Approximate values: calculated results with some random noise added.

The unrelaxed W_sep obtained with approximate r²SCAN+rVV10 for the 1L PtSe2/Ti(10-11) interface (remark: the sheet didn't stay whole) is about 5.28 J/m^2.
Going by approximate r²SCAN, the rigid work of separation for crystalline ScTaN2 on amorphous HfO2 (remark: a learned potential made the glass) should be 2.23 J/m^2.
Estimated rigid work of separation for the HfSiO4/crystalline IrMo interface, with 7 O/nm² at the interface (remark: a learned potential made the glass) (approximate r²SCAN): about 1.10 J/m^2.
For reference, the approximate r²SCAN rigid work of separation for the HfO2/InTi interface (remark: a learned potential made the glass) is about 1.51 J/m^2.
Going by approximate r²SCAN, the rigid work of separation for the ZrO2/crystalline Ta3HfN4 interface (remark: a learned potential made the glass) should be 1.0 J/m^2.
The approximate r²SCAN+rVV10 data give the unrelaxed W_sep for monolayer ZrS2 on ZrN(100) as about 1.9 J/m^2.
Approximate r²SCAN rigid work of separation for the HfSiO4/crystalline Ti interface, with 4.5 O/nm² at the interface (remark: a learned potential made the glass): 2.81 J/m^2.
